Estimated by a model fitted to DFT

ZnTe (space group F-43m), arsenic migration by the interstitial mechanism, zinc-blende, charge 0 by ML-estimated r2SCAN → rate-limiting migration barrier 0.34 eV